Surrogate-model predictions

Formula	Functional	Remark	Work of separation W_sep [J m-2]
TiAl(101)–V-terminated cubic perovskite-structured SrVO₃(001) interface	estimated r²SCAN+rVV10	this method has passed no lab check, and failed one on pairs that react	2.54
face-centered cubic Pd(100)/cubic LaS(100) junction	estimated r²SCAN+rVV10	-	3.05
tetragonal Sn(110)/rhombohedral CuAlO₂(112̄0) junction	estimated r²SCAN+rVV10	this method failed a lab check: work of separation	0.88
C2/m Gd3BiO3(001) on Pnna GeAsSe(001)	estimated r²SCAN+rVV10	-	0.55